Formula & Symmetry & System & Functional & Result \\
\hline
PbFeGa$_{2}$ & No. 123 & (111) surface & ML-r²SCAN & r²SCAN adsorption energy of C 3.32 eV \\
BiGaTe & No. 164 & (01-13) surface & ML-BEEF-vdW, on RPBE's structures & energy of adsorption E$_{ad}$ of hydrogen at the BEEF-vdW level 0.23 eV \\